Predictions of a model fitted to DFT for possibly hypothetical materials (not simulated directly):

| crystal | space group | case | theory | remark | result |
|---|---|---|---|---|---|
| Sr30ZrTe22S10 | Cm | - | ML-r2SCAN+rVV10 | - | formation energy from the elements -2.1 eV per atom |
| P63/mmc AuSn(10-10) on C2/c ZnSiO3(010) | - | - | ML-r2SCAN+rVV10 with HSE06 band edges | this method failed a lab check | φ_Bn 1.7 eV |
| ZnIr3Pt3W | Fddd | - | ML-DFT (r2SCAN) | - | modulus of rigidity 126 GPa |
| Ca2BN2 | R-3m | neutral N vacancy defect, N-rich limit | ML-DFT (r2SCAN) | - | formation energy E_f 3.6 eV |
| CuZn(110)/LiAlO2(100) (γ-LiAlO2 type) | - | - | ML-r2SCAN+rVV10 with HSE06 band edges | - | φ_Bn 2.6 eV |
| La7Y8ThO24 | P-1 | (1-10) surface | ML-DFT (r2SCAN) | - | surface energy σ 1.0 J/m² |
| Ti2O2F3 | Cc | - | ML-GW (G₀W₀@r2SCAN) | - | estimated band gap E_g 1.1 eV |
| Ba2Rh4CoGa4 | C2/m | - | ML-DFT (r2SCAN) | - | B_0 85 GPa |
| hexagonal MgTe(11-20) grown on kesterite-type Cu2ZnSnS4(001), lattice match 3 | - | - | ML-r2SCAN+rVV10 with HSE06 band edges | - | valence-band offset (MgTe minus Cu2ZnSnS4) -0.4 eV |
| amorphous Ge35Si12Sb11As27Se15 | - | - | an ML model of a learned potential | - | density 4.7 g cm⁻³ |
| barium metaphosphate | C2/c | (001)-oriented surface, from the bulk band edges | ML-hybrid DFT (HSE06) | - | IP 7.9 eV |
| Ti3Cu4/Ge(111) contact | - | - | ML-r2SCAN with HSE06 band edges | this method failed a lab check | φ_Bn 0.5 eV |